Estimates for ideal, clean interfaces

Fd-3m LaPt2(110) on I4/mmm TiH2(112) was studied in ML-estimated r2SCAN+rVV10, where its work of separation equals 2.4 J/m².
BaNb4O6(100) [P4/mmm] with a molybdenum(110) [Im-3m] overlayer was studied in ML-estimated r2SCAN+rVV10, where its work of separation equals 3.4 J/m².
platinum ditelluride (0001) [P-3m1] with a Ta6S(001) [C2/c] overlayer was studied in ML-estimated r2SCAN+rVV10, where its work of separation equals 2.5 J/m².
Within ML-estimated r2SCAN+rVV10, thorium(IV) nitride (0001) [R-3m] with a bismuth tetratitanate (20-1) [C2/c] overlayer is found to have a work of separation of 1.2 J/m².